Predictions of a model fitted to DFT for real and hypothetical materials (not calculations)

ML-r2SCAN run on Ac2ScInO6 (space group #14), at 300 kelvin finished: lattice component of thermal conductivity (κl) = 3.9 W/mK
ML-r²SCAN+rVV10 run on Rb4SnPd2Pt2Se7 (space group #164), at 300 kelvin finished: lattice component of thermal conductivity (κl) = 0.86 W/mK
ML-r2SCAN run on Ba4Sr2Mg6Te3S3O6 (space group #4), at 300 kelvin finished: lattice component of thermal conductivity (κl) = 1.96 W/mK
ML-r²SCAN+U+rVV10 run on BaCoAt4 (space group R-3m), at 300 K finished: lattice component of thermal conductivity (κl) = 0.58 W/mK
ML-r2SCAN run on LaCeS2F2 (space group #99), at 300 kelvin finished: lattice component of thermal conductivity (κl) = 3.9 W/mK
ML-r2SCAN run on Ba3FeRhO6 (space group P-62c), at 300 K finished: lattice component of thermal conductivity (κl) = 3.9 W/mK
ML-r²SCAN+rVV10 run on Al3In3Ag8Te14S2 (space group #2), at 300 kelvin finished: lattice component of thermal conductivity (κl) = 0.50 W/mK
ML-r2SCAN run on La3Ga5PoO14 (space group #150), at 300 kelvin finished: lattice component of thermal conductivity (κl) = 1.00 W/mK
ML-r²SCAN+U run on Mg4TaMn2Mo3O16 (space group #143), at 300 kelvin finished: lattice component of thermal conductivity (κl) = 4.9 W/mK
ML-r²SCAN+U run on SrAsO3 (space group #2), at 300 kelvin finished: lattice component of thermal conductivity (κl) = 1.64 W/mK
ML-r²SCAN+rVV10 run on SbOI2 (space group #5), at 300 kelvin finished: lattice component of thermal conductivity (κl) = 1.44 W/mK
ML-r²SCAN+U run on MgNi2(TaO4)2 (space group #2), at 300 kelvin finished: lattice component of thermal conductivity (κl) = 6.3 W/mK